Calculated results with some random noise added

approximate HSE06 gives the Sn–O complex (Sn_Hf–Oᵢ) in m-hafnium oxide (remark: the host may rearrange around Sn_Hf–O_i(-4)) a binding energy (positive if they attract) (Sn_Hf(-2) + O_i(-2) → Sn_Hf–O_i(-4)) of -0.37 eV.